# Predictions of a model fitted to DFT for known or invented materials (not calculations)

compound  space group  functional  work function [eV]
Au5BO4 (0 1 0)  P1, triclinic  ML-DFT-r2SCAN  5.9